# Values estimated by a neural network for possibly hypothetical materials

[ML-r2SCAN with hybrid band edges] a-Y2Ca2O5/4H-SiC interface (remark: a learned potential made the glass; this method failed a lab check): electron barrier = -0.36 eV
[ML-r2SCAN+rVV10] (001)-oriented Nb3Hg2Sr2O10 surface (I4/mmm): work function = 5.03 eV